{"formula": "FeCrWO6", "sg": "P42nm", "xc": "ML-hybrid DFT (HSE06)", "optical dielectric constant": 5.82}
{"formula": "RbErHgCl6", "sg": "P1", "xc": "ML-hybrid DFT (HSE06)", "remark": "4f levels left out", "predicted bandgap energy [eV]": 4.29}
{"formula": "Cu(111) on BaF2(111) (fluorite structure)", "xc": "ML-r2SCAN+rVV10 with HSE06 band edges", "n-type SBH [eV]": 3.59}
{"formula": "amorphous S₀.₅₃Pd₀.₂₉Ga₀.₁₈", "xc": "an ML model of a learned potential", "mass per unit volume [g/cc]": 3.90}
{"formula": "W(110) on top of TaN(101̄1) (ε-TaN structure)", "xc": "ML-r2SCAN+rVV10", "remark": "this method failed a lab check", "W_sep [J/m2]": 4.24}
{"formula": "NaAl3", "sg": "P63/mmc", "xc": "ML-r2SCAN, quasi-harmonic to first order", "average linear CTE at 300 K (r2SCAN) [×10⁻⁶ K⁻¹]": 22.2}
{"formula": "Ge₀.₈₄₃₇₅Si₀.₁₅₆₂₅–Si₀.₈₇₅Ge₀.₀₆₂₅Sn₀.₀₆₂₅ heterointerface grown on Si₀.₇₈₁₂₅Ge₀.₂₁₈₇₅(001)", "xc": "ML-HSE06 + spin-orbit coupling", "remark": "this method failed a lab check", "valence band lineup (Si₀.₁₅₆₂₅Ge₀.₈₄₃₇₅ measured from Si₀.₈₇₅Ge₀.₀₆₂₅Sn₀.₀₆₂₅) [eV]": 0.57}
{"formula": "Ag3 Ca1 Fe3 Ge2 O11", "sg": "P6₃/mmc", "xc": "ML-hybrid DFT (HSE06)", "optical dielectric constant": 4.55}
{"formula": "Cs3 Sn1 Te3", "sg": "Fd3̄m", "xc": "ML-r2SCAN+rVV10", "effective hole mass [m₀]": 1.54}
{"formula": "H7 K3 Os1", "sg": "Fmm2", "case": "hydrogen vacancy (VH)", "xc": "ML-r2SCAN with HSE06 band edges", "remark": "further charges may be stable", "(−1/0) defect level above the top of the valence band [eV]": 3.22}
{"formula": "Ba1 In6 Sn2", "sg": "P4/mmm", "xc": "ML-DFT (r2SCAN)", "shear modulus G [GPa]": 7.7}
{"formula": "In(001)/1L-MoSSe (Se side down)", "xc": "ML-r2SCAN+rVV10", "unrelaxed separation energy per unit area [J/m2]": 0.41}
{"formula": "Mg2 Sb1 Te4 Tl1", "sg": "C2", "case": "temperature: 300", "xc": "ML-DFT (r2SCAN)", "average lattice thermal conductivity κ_L at 300 K without isotope scattering (Boltzmann transport equation, r2SCAN) [W m⁻¹ K⁻¹]": 0.52}
{"formula": "In1 O3 W1", "sg": "P2₁/c", "xc": "ML-DFT (r2SCAN)", "predicted bandgap energy [eV]": 0.00}
{"formula": "P63/mmc Ti2AlC(0001) on I4/mmm Bi2O2Se(103)", "xc": "ML-r2SCAN+rVV10 with HSE06 band edges", "remark": "this method failed a lab check", "n-type SBH [eV]": -0.42}
{"formula": "ZrSiO4", "sg": "Cmcm", "case": "(112) surface", "xc": "ML-DFT-PBEsol", "ionization potential (IP) [eV]": 7.31}
{"formula": "Gd1 H2 I4 U1", "sg": "P6̄m2", "xc": "ML-r2SCAN+rVV10", "electron effective mass [m₀]": 4.3}
{"formula": "amorphous Ca₀.₅₉Ba₀.₄₁Ox", "xc": "ML-DFT (r2SCAN)", "remark": "a learned potential made the glass", "ε_s": 15.7}
{"formula": "YCu3Te3", "sg": "R-3", "case": "interstitial H", "xc": "an ML model of the study of a defect (r2SCAN+rVV10, against HSE06's band edges)", "remark": "further charges may be stable", "defect formation enthalpy at mid-gap E_F under the growth conditions most favourable to the defect [eV]": 1.18}
{"formula": "In0.125Al0.4375Ga0.4375N/Al0.0625Ga0.9375N on GaN(0001)", "xc": "ML-HSE06 + spin-orbit coupling", "remark": "this method failed a lab check", "valence band lineup (In₀.₁₂₅Al₀.₄₃₇₅Ga₀.₄₃₇₅N measured from Al₀.₀₆₂₅Ga₀.₉₃₇₅N) [eV]": -0.09}
{"formula": "amorphous Ta₀.₅₇Ti₀.₂₉Nb₀.₁₄O₂.₃₅", "xc": "ML-DFT (r2SCAN)", "remark": "a learned potential made the glass", "ε_s": 22.2}
{"formula": "tetragonal magnesium orthotitanate", "case": "aluminum substitutional on titanium (AlTi), optimal growth conditions for forming the defect", "xc": "ML-r2SCAN with HSE06 band edges", "remark": "further charges may be stable", "E_form (E_F at midgap) [eV]": 0.42}
{"formula": "amorphous SiO₂/HfO₂ interface modified by an oxide layer of 50 at.% Sm and 50 at.% V on a cation basis", "xc": "ML-DFT (r2SCAN)", "remark": "a learned potential made the glass; this method failed a lab check; the HfO2 is largely crystalline", "threshold voltage shift ΔV_th [V]": -0.288}
{"formula": "F5 Sn2 Tl1(0001) surface", "sg": "P3", "xc": "ML-DFT (r2SCAN)", "γ_surf [J/m2]": 0.11}